Approximate values from a learned model (not simulated directly).

* Ca<sub>4</sub>B<sub>6</sub>Sb<sub>4</sub>Pd<sub>3</sub>O<sub>26</sub> (space group P2<sub>1</sub>, No. 4): ML-r²SCAN valence-band hole effective mass 16.6 mₑ
* Li<sub>3</sub>TaTe<sub>4</sub> (space group I-42m, No. 121): ML-r²SCAN+rVV10 valence-band hole effective mass 0.96 mₑ
* Li4CaN2 (space group I41/amd): ML-r²SCAN+rVV10, averaged at 300 K avg. m<sub>h</sub>* 3.16 mₑ
* Cs<sub>2</sub>Cu<sub>2</sub>ZrS<sub>4</sub> (space group Pbcn, No. 60): ML-r²SCAN+rVV10 valence-band hole effective mass 2.46 mₑ
* Sr3Sn2O5Se2 (space group I4/mmm): ML-r²SCAN+rVV10, averaged at 300 K avg. m<sub>h</sub>* 1.05 mₑ
* KCeMnWO<sub>6</sub> (space group R3m, No. 160): ML-r²SCAN valence-band hole effective mass 15.4 mₑ
* thallium metaniobate (space group P4mm, No. 99): ML-r²SCAN+rVV10 valence-band hole effective mass 0.74 mₑ
* Ba3PtZrS6 (space group C2/c): ML-r²SCAN+rVV10 valence-band hole effective mass 2.32 mₑ
* Sr<sub>2</sub>Bi<sub>2</sub>O<sub>2</sub>Te<sub>3</sub> (space group C2/m, No. 12): an ML model of a calculation of effective masses (r²SCAN on HSE06's structure, without spin-orbit coupling) avg. m<sub>h</sub>* 0.274 mₑ
* KTlBr<sub>2</sub> (space group P4/mmm, No. 123): ML-r²SCAN+rVV10 valence-band hole effective mass 0.39 mₑ
* Ge<sub>12</sub>H<sub>16</sub>TiN<sub>2</sub>O<sub>8</sub> (space group P-1, No. 2): ML-r²SCAN+rVV10 valence-band hole effective mass 2.89 mₑ
* AcClBrF (space group R3m, No. 160): ML-r²SCAN+rVV10 valence-band hole effective mass 2.39 mₑ
* C<sub>15</sub>H<sub>15</sub>Br<sub>2</sub>Cu<sub>2</sub>N<sub>3</sub>O<sub>3</sub> (space group P-1, No. 2): ML-r²SCAN+rVV10 valence-band hole effective mass 12.3 mₑ
* LaCe<sub>3</sub>In<sub>4</sub>Co<sub>4</sub>O<sub>20</sub> (space group R-3, No. 148): ML-r²SCAN+U valence-band hole effective mass 3.6 mₑ
* Cs3AsTe3 (space group C2/c): ML-r²SCAN+rVV10 valence-band hole effective mass 3.3 mₑ
* AgSc5O8 (space group C2/m): ML-r²SCAN valence-band hole effective mass 5.0 mₑ
* CdZnTiSe<sub>4</sub> (space group P4/nbm, No. 125): ML-r²SCAN+rVV10 valence-band hole effective mass 0.97 mₑ
* HgZnF4 (space group Cmc21): ML-r²SCAN valence-band hole effective mass 3.6 mₑ
* MgSnAs<sub>2</sub> (space group I-42d, No. 122): ML-HSE06 with spin-orbit coupling where it matters, averaged at 300 K, over all directions direction-averaged hole mass from HSE06 0.46 mₑ
* lithium thulium oxide (space group I4<sub>1</sub>/amd, No. 141): ML-r²SCAN valence-band hole effective mass 1.41 mₑ
* YReNSeF<sub>2</sub> (space group R-3m, No. 166): ML-r²SCAN+rVV10 valence-band hole effective mass 1.22 mₑ
* ScV5O7 (space group P21/c): ML-r²SCAN+U valence-band hole effective mass 7.8 mₑ
* CsCrSbSeCl7 (space group Pmm2): ML-r²SCAN+rVV10 valence-band hole effective mass 7.4 mₑ
* BaGeTe2 (space group Pm, #6): ML-r²SCAN+rVV10 valence-band hole effective mass 0.70 mₑ
* TlBaF<sub>5</sub> (space group C222, No. 21): ML-r²SCAN+rVV10 valence-band hole effective mass 6.3 mₑ
* K<sub>6</sub>Te<sub>2</sub>O (space group Immm, No. 71): ML-r²SCAN+rVV10 valence-band hole effective mass 7.3 mₑ
* AgCrZrS4 (space group Imma): ML-r²SCAN valence-band hole effective mass 0.80 mₑ
* ordered K0.25Rb0.75Mg0.25Zn0.75F3 (space group Pmc21, No. 26): ML-r²SCAN valence-band hole effective mass 2.54 mₑ
* ScTaCo2Bi2 (space group Pmn21): ML-r²SCAN valence-band hole effective mass 0.98 mₑ
* cesium hexafluoroosmate(IV) (space group P-3m1, No. 164): ML-r²SCAN valence-band hole effective mass 37 mₑ
* Ca<sub>5</sub>Si<sub>2</sub>Te<sub>2</sub> (space group Cmce, No. 64): ML-r²SCAN+rVV10 valence-band hole effective mass 0.91 mₑ
* N<sub>34</sub>H<sub>22</sub>S<sub>4</sub> (space group C2/m, No. 12): ML-r²SCAN+rVV10 valence-band hole effective mass 10.0 mₑ